These calculated values have been blurred a little, so none is exact

With approximate HSE06, we obtain for substitutional S next to the F interstitial in diamond cubic Si [Fd-3m, no. 227] a charge-state transition level (+1/0) referenced to the VBM of 1.48 eV.
Calculations on F on O's site next to W on Hf's site in HfZrO4 [Pc] (an ordered alloy) with approximate HSE06 yield a charge-state transition level (+3/+2) referenced to the VBM of 2.8 eV.